All values below are estimates from a machine-learned model of what the named method would give, not calculations or measurements. Some random noise has been added.

Within the ML-hybrid DFT (HSE06) approximation, the binding energy of the complex (energy cost of separating the pair) for neutral pair from neutral constituents for the Pd_i–Cr_In pair in cubic In2O3 takes the value 0.9 eV.
In this work, the defect-defect binding energy for an adsorbed titanium atom directly beside the bismuth-on-S substitution in 1L WS2 (remark: all defects neutral) at the ML-hybrid DFT (HSE06) level is 1.5 eV.
At the ML-hybrid DFT (HSE06) level, the pair binding energy (isolated defects minus complex) for neutral pair from neutral constituents for Te on O's site next to interstitial Pt in hexagonal La2O3 (P-3m1) is 0.3 eV.
Density functional theory with ML-hybrid DFT (HSE06) puts the binding energy (positive if they attract) (between neutral defects) for interstitial Na next to interstitial Pd in C (Fd-3m) at 3.4 eV.
This section concerns Na substituting for Ti next to an interstitial Pd atom in tetragonal STO (I4/mcm), whose pairing energy (energy released on pairing) for neutral defects in ML-hybrid DFT (HSE06) is 4.7 eV.
The ML-hybrid DFT (HSE06) data give the Eb for neutral defects (positive if bound) for Ge on Cd's site next to Hf on Cd's site in zinc-blende CdTe (F-43m) as 0.6 eV.
We consider interstitial Au next to interstitial Pt in wurtzite BeO (P63mc), for which the ML-hybrid DFT (HSE06) complex binding energy (isolated defects minus complex) for neutral defects is 4.20 eV.
Density functional theory with ML-hybrid DFT (HSE06) puts the Eb (positive if bound) for neutral defects for Ni replacing Ti neighboring interstitial O in tetragonal SrTiO3 (I4/mcm, No. 140) at 0.32 eV.
System: O on N's site next to interstitial Sc in BN (F-43m); functional: ML-hybrid DFT (HSE06); binding energy E_b (energy cost of separating the pair) for neutral defects: 2.8 eV.
What does ML-hybrid DFT (HSE06) give for the binding energy E_b (> 0 is attractive) for neutral pair from neutral constituents of P on Si's site next to interstitial F in Si2N2O (Cmc21)? 4.5 eV.
The ML-hybrid DFT (HSE06) prediction for the E_b (isolated defects minus complex) for neutral defects of substitutional bismuth on the boron site neighboring substitutional molybdenum on the boron site in BN (F-43m) is about 0.4 eV.
For a pair made of the Au interstitial and O-site Bi in tetragonal GeO$_{2}$, the ML-hybrid DFT (HSE06) binding energy (positive if they attract) (between neutral defects) is about 1.45 eV.
System: Ru replacing Be paired with interstitial C (Ru(Be)–C(i)) in wurtzite beryllia (P63mc); functional: ML-hybrid DFT (HSE06); binding energy (positive if they attract) (between neutral defects): 6.2 eV.
System: interstitial H next to interstitial H in anatase TiO2 (I41/amd); functional: ML-hybrid DFT (HSE06); binding energy Eb for neutral pair from neutral constituents (isolated defects minus complex): about 0.8 eV.
